BaAl2Ge3Ir4 [Immm], (011) surface by an ML model of the study of adsorption in HSE06+D4 (starting from r2SCAN's structures) => adsorption energy of H by HSE06+D4 -0.79 eV
film of a-Sc$_{0.9}$Hf$_{0.1}$O$_{1.55}$ on GaN by ML-r2SCAN with hybrid band edges (remark: a learned potential made the glass; this method failed a lab check) => electron barrier 1.70 eV
Pd in W at 800 K by ML-r2SCAN => free energy of segregation to grain boundaries -1.48 eV
rhombohedral RbPO$_2$NH [R-3] by ML-r2SCAN => hole mass 17.6 m_e
bilayer of ZrTeSe$_4$ by ML-r2SCAN+rVV10 (remark: this method failed a lab check) => work of separation 0.274 J/m²
a-Sn–Zn–Zr–In–O (16.4 at.% Sn, 16 at.% Zn, 3.9 at.% Zr, 2.7 at.% In and 60.9 at.% O) by ML-r2SCAN+rVV10 (remark: a learned potential made the glass) => Young's modulus 117 GPa
InAs0.6875P0.3125/In0.625Ga0.375As on Al0.125Ga0.875Sb(001) by ML-HSE06 + spin-orbit coupling (remark: this method failed a lab check) => electron barrier from the first layer into the second -0.11 eV
Zn8Fe4Ru3Pt9 [P-1] by ML-r2SCAN => shear modulus 68 GPa
monoclinic Ni$_3$O$_4$ [P2$_1$/c] by ML-HSE06 => predicted band gap 1.86 eV
a-ZrSiSe (atomic ratio Zr:Si:Se = 10:36:54) by ML-r2SCAN+rVV10 (remark: a learned potential made the glass) => Young's modulus 26.5 GPa
monoclinic Y$_8$MnFe$_4$Sc$_3$O$_{24}$ [Cc] by ML-r2SCANh => predicted band gap 2.07 eV
tetragonal La$_5$ZnSe$_4$ [I4/m] by ML-r2SCAN+rVV10 => plasma frequency 2.30 eV
amorphous Si69Mo31 oxide by ML-r2SCAN with HSE06's shift (remark: a learned potential made the glass; this method failed a lab check) => predicted Tauc gap 4.41 eV
a-Si–Y–Zr–O (22.1 at.% Si, 10.5 at.% Y, 2.5 at.% Zr and 64.9 at.% O) by ML-r2SCAN+rVV10 (remark: a learned potential made the glass) => Young's modulus 83 GPa
triclinic CuZn$_2$GaS$_4$ [P-1] by ML-r2SCAN+rVV10 => mean linear thermal expansion at 300 K 8.2 ppm/K
orthorhombic YbOsO$_3$(001) [Cmcm] by ML-r2SCAN => work function 4.37 eV
monoclinic GaSi$_4$C$_4$N [C2] by ML-r2SCAN => predicted band gap 2.12 eV
hexagonal DyP$_7$O$_{19}$ [P-6c2] by ML-r2SCAN => mean lattice thermal conductivity with one isotope of each element at 300 K by the Boltzmann equation in r2SCAN 1.90 W/(m K)
Ir host with B solute at T = 400 K by ML-r2SCAN => free energy of segregation to grain boundaries -1.69 eV
orthorhombic Ba$_4$Pd$_3$Cu$_3$ [Pmm2] by ML-rev-vdW-DF2 => formation energy -0.28 eV per atom
Au2AsTe [Cmmm], (150) surface by ML-r2SCAN+rVV10 => work function 4.90 eV
orthorhombic ScSI [Pmmn], temperature: 300 by ML-r2SCAN+rVV10 => mean lattice thermal conductivity with one isotope of each element at 300 K by the Boltzmann equation in r2SCAN 3.9 W/(m K)
Sn(100)/zinc blende-structured BN(110) interface by ML-r2SCAN+rVV10 (remark: this method failed a lab check) => work of separation 0.46 J/m²
Dy2LuMg2Si3O11N [I-4] by ML-r2SCAN => shear modulus 90 GPa
monoclinic Pd$_7$Se$_2$(001) with a t-ZrO$_2$(001) overlayer by ML-r2SCAN+rVV10 (remark: this method failed a lab check) => work of separation 1.05 J/m²
orthorhombic Ba$_6$Sr$_4$Bi$_{20}$Pt$_{15}$Rh$_5$ [Pmmn] by ML-r2SCAN => plasma frequency 2.64 eV
tetragonal AgYTe$_2$(001)/cubic SrO(100) by ML-r2SCAN+rVV10 with HSE06 band edges => valence offset (film less substrate) 1.98 eV
tetragonal Mo$_2$Ge(103) [I4/mcm] by ML-r2SCAN => work function 4.38 eV
CZr on an a-HfSiO$_4$ substrate by ML-r2SCAN (remark: a learned potential made the glass; this method failed a lab check) => effective work function 4.30 eV
Ag host with La solute at T = 700 K by ML-r2SCAN => free energy of segregation to grain boundaries -0.91 eV
HfFe amorphous alloy (atomic ratio Hf:Fe = 66:34) by ML-r2SCAN (remark: a learned potential made the glass; the modulus is about 15% above a fully relaxed glass's) => Young's modulus 90 GPa
Hf(0001) contact to single-layer MoS$_2$ by ML-r2SCAN+rVV10 with HSE06 band edges (remark: this method failed a lab check) => electron barrier 0.88 eV